Estimates, from a fitted model

# ML-estimated lattice parameter [nm]; ML-estimated elastic modulus [GPa]; ML-estimated volume per atom [Å³]
Er2C3N6 (R-3c, #167): 0.75 83 15.09
Ba4In6WO16 (I-43m): 0.95 114 15.69
LuP12Ru4 (Im-3): 0.80 247 15.04
K3La2Br9 (R-3c, #167): 1.01 20.7 34.4
Nb6.6Fe6.4 (R-3m, #166): 0.428 228 14.38
Y10PtTi3 (P63/mmc, #194): 0.86 70 27.7
Fe3Sb4Se6F6 (R3m, #160): 0.69 44.6 20.6
NaEu2H3O (I4/mmm): 0.424 64 15.14
CaV2Ga4 (I4/mmm, #139): 0.73 152 16.87
LaGdV2O8 (I41/amd): 0.73 108 14.34
Y2Zr2O7 (Fd-3m): 1.02 232 13.09
Mn0.8Fe0.2 (Fm-3m, #225): 0.590 197 12.31
Na6Ru8Ta5O35 (R32, #155): 0.590 159 11.81
HoHg0.9O0.1Sn (P63mc, #186): 0.511 86 24.2
SrYbAl2Si2P5O2 (P63mc, #186): 0.589 105 18.82
Sr2LuSbO6 (Fm-3m, #225): 0.74 196 13.77
Cr1.74Co1.26Al (I-4m2): 0.495 230 12.03
Rb2NaNbF6 (Fm-3m): 0.87 52 16.11
Ca3In2Ni13 (R-3m, #166): 0.556 140 14.69
LuSi4Pt6 (P-6m2, #187): 0.75 169 15.39
Co0.92Pt0.08 (P63/mmc): 0.65 219 11.54
NbDy0.03Mn0.97 (Im-3m): 0.375 206 14.77
PdAgGe (P4/nmm): 0.495 96 15.90
BaCo0.8Ni0.2S2 (P4/nmm, #129): 0.594 67 22.9
Ba0.1Eu0.9 (Im-3m, #229): 0.75 20.1 47.7
ZnH6C4Cl3F (R-3c, #167): 1.19 13.1 13.84
Zn0.86Mg0.14Ga2O4 (Fd-3m, #227): 0.83 223 10.35
HfNF (R-3m, #166): 0.378 233 12.28
Nd3CoFeS7 (P63, #173): 0.99 82 20.9
Li3CrO3 (P-3c1, #165): 0.569 179 8.87
TmBe2 (Fd-3m, #227): 0.68 143 14.74
La0.2Dy1.8Zr2O7 (Fd-3m): 1.04 229 13.29